Properties predicted by machine learning for possibly hypothetical materials.

U<sub>2</sub>K<sub>2</sub>O<sub>7</sub> [No. 14], (0 0 1) face, from the bulk band edges; ML-HSE06; ionisation energy 6.02 eV
Fe<sub>6</sub>Ga<sub>29</sub>Sc<sub>28</sub>Ge<sub>7</sub> [No. 162]; ML-r²SCAN; B<sub>0</sub> 91 GPa
TiCa<sub>2</sub>SiP<sub>4</sub>O<sub>16</sub> [No. 2]; ML-r²SCAN; m<sub>h</sub>* 7.1 m_e
53.3Ta<sub>2</sub>O<sub>5</sub>–37.1In<sub>2</sub>O<sub>3</sub>–9.5SrO glass (mol%); ML-r2SCAN with HSE06's shift (remark: a learned potential made the glass; this method failed a lab check); estimated Tauc gap 4.42 eV